Estimates, from a fitted model

Columns: ML-estimated band gap [eV]; ML-estimated bulk modulus B [GPa]; ML-estimated heat conductivity [W/mK]; ML-estimated static dielectric constant
Cs₄Nd₃Ag₅P₂S₁₄ | 2.67 35 0.45 11.5
C₄H₃Cd₀.₅Ca₀.₅I₂N₂ | 2.83 12 1.5 5.1
Nb₂Al₃In₃Bi₄O₂₄ | 2.80 180 4.9 18.4
Sb₁.₉₆Cu₀.₀₄Se₃ | 1.10 30 1.0 79
SrAg₀.₉₅Na₀.₀₅TeF | 2.33 52 1.0 13.4
BaGa₂AgTe₅ | 1.07 29 0.52 14.2
Bi₀.₆Al₀.₄Te₂ | 0.28 31 0.63 41.3
Ag₁.₂₂₂Ga₅.₁₈₇Se₇.₅₉₁ [No. 111] | 1.80 46 1.9 10.1
KEu(TeO3)2 | 2.54 47 1.8 12.1
NaFeGeB₃HO₈ [No. 14] | 3.03 90 2.8 7.8
Ce0.69Sm0.31O1.9 | 3.14 180 6.2 23.6
Al₀.₁₆In₀.₈₄P | 1.78 72 11 11.8
YbCe0.4Sm0.6Se3 | 1.05 66 0.79 19.9
NaInS₀.₉₂Se₁.₀₈ | 2.59 45 1.5 14.6
Co4Cu3Ge6AsSe10 | 0.84 56 1.5 19.6
Zn₀.₂Ni₀.₈SO₄ [No. 31] | 4.50 75 4.0 6.6